Learned estimates of DFT results for materials that may not exist

- C26H16N8O2 (P-1, triclinic): ML-r2SCAN+rVV10 formation energy 0.05 eV per atom
- Ba4Y5Bi4Rh2O23 (Cm, monoclinic): ML-r2SCAN (remark: without LO-TO splitting) highest zone-center phonon 668 cm⁻¹